Estimated by a model fitted to DFT

According to estimated HSE06, a complex of P substituting for C and a H_i interstitial in 3C-SiC [F-43m] (remark: shallow levels aren't counted) has a CBM-referenced depth of ε(+2/0) of 1.1 eV.
According to ML-estimated r2SCAN, the +2 state of Hf interstitial in ZrSiO4 [I41/amd] (zircon-type) has a migration barrier of 0.47 eV.
At the ML-HSE06 level, the -2 state of Si-site Zr with an adjacent Si vacancy in Si [Fd-3m] (diamond-cubic) shows a diffusion barrier of 2.22 eV.
According to ML-predicted HSE06, an extra, interstitial hydrogen atom beside a Cl_C substitution in C [Fd-3m] has an association energy for Cl_C(+2) + H_i(0) → Cl_C–H_i(+2) of 3.31 eV.
According to ML-estimated r2SCAN, interstitially diffusing Zn carrying total charge 0 in ZrO2 (monoclinic) has a migration energy of 2.14 eV.
According to ML-estimated HSE06, substitutional La on the Al sublattice next to Y substituting for Al in wurtzite AlN has a binding energy (positive if they attract) (La_Al(0) + Y_Al(0) → La_Al–Y_Al(0)) of -0.04 eV.
According to ML-r2SCAN, the -1 state of B atom at an interstitial site in GeO2 (α-quartz) has an activation energy for migration of 2.05 eV.
According to estimated HSE06, a complex of a vacancy on the N site and an extra, interstitial Cl atom in wurtzite GaN has a binding energy evaluated at the valence band's top of 0.17 eV.
At the ML-estimated r2SCAN level, Nb_Al + V_Al complex in charge state -1 in α-Al2O3 shows a migration barrier of 2.72 eV.
According to estimated HSE06, a Cd atom occupying an In site next to a vacant In site in bixbyite In2O3 (remark: shallow levels aren't counted) has a ε(+2/+1) − E_V of 0.39 eV.
According to estimated HSE06, As on Hf's site next to interstitial H in monoclinic HfO2 [P21/c] has a E_B (neutral) of 3.28 eV.
At the surrogate r2SCAN level, Ru_Ge + V_Ge complex, q = -1 in Ge [Fd-3m] (diamond-cubic) shows a migration barrier of 1.06 eV.
At the estimated r2SCAN level, the +1 state of interstitial Al atoms in β-Ga2O3 shows a migration barrier of 1.38 eV.
At the surrogate HSE06 level, a pair made of the vanadium interstitial and the hydrogen interstitial in alpha-quartz SiO2 shows a binding energy Eb (positive = bound) for H(i)^1- + vanadium(i)^0 ⇌ (H(i)–vanadium(i))^1- of 0.77 eV.
At the ML-HSE06 level, the Ca_Si-O_i pair in β-Si3N4 [P63/m] (remark: shallow levels aren't counted) shows a transition level above valence band (-1/-2) of 2 eV.
At the surrogate HSE06 level, the N_O-Sr_Mg complex in rock-salt MgO (remark: shallow levels aren't counted) shows a distance of the +4/+3 level below the conduction band of 6.53 eV.